Neural-network predictions.

* Zr4Mn4Si7 (zirconium manganese silicide) in I4/mmm: ML-r2SCAN elastic constant (C13) 55 GPa